Crystal, Space group, Functional, Remark, Result
amorphous Hf0.39Y0.36P0.25Ox, -, ML-DFT-r2SCAN, a learned potential made the glass, static dielectric constant ε_0 13.9
Zr2Pd2GaBi, I-42d, "ML-HSE06 with spin-orbit coupling where it matters, over all directions", -, electron effective mass 0.58 m_0